{"compound": "SiON6", "space_group": "Pnma", "system": "(112) surface", "method": "ML-r2SCAN+rVV10", "surface formation energy [J m⁻²]": 0.2}